Calculated results with some random noise added

approximate HSE06 predicts that Ca on Hf's site next to Sn on Hf's site in monoclinic HfO2 (space group P21/c) (remark: the host may rearrange around Ca_Hf–Sn_Hf(0); the host may rearrange around Ca_Hf(0)) has a pair binding energy (positive = bound) for neutral defects of 0.71 eV.